Rough figures, taken from calculations and perturbed at random

formula	space group	system	functional	result
HfO2	Pca21	single Al atom replacing Hf immediately neighbouring the Si_Hf substitutional defect	approximate HSE06	energy lowering upon pairing, Al_Hf(-1) + Si_Hf(0) → Al_Hf–Si_Hf(-1) 0.47 eV
wurtzite GaN	P63mc	substitutional Mn on the Ga site adjacent to the In-on-Ga substitution	approximate HSE06	energy lowering upon pairing, In_Ga(0) + Mn_Ga(-1) → In_Ga–Mn_Ga(-1) 0 eV
beta-Ga2O3	-	Fe on Ga's site next to S on O's site	approximate HSE06	energy lowering upon pairing, Fe_Ga(-1) + S_O(0) → Fe_Ga–S_O(-1) 0.26 eV
m-ZrO2	-	complex of Ta on the Zr site and an Y atom occupying a Zr site	approximate HSE06	binding energy (positive if they attract) (between neutral defects) 4.28 eV
α-Al2O3	-	nearest-neighbour pair of one Hf atom in place of a host Al atom and the N_O substitutional defect	approximate HSE06	fixed-charge binding energy (q = -1) 0.29 eV